Estimates from a network trained on simulations for possibly hypothetical materials.

compound	functional	band offset VBM(Ga2O3) − VBM(BiNbO4) [eV]
rhombohedral Ga2O3 (0001)/BiNbO4 (110)	ML-r2SCAN+rVV10 with HSE06 band edges	0.03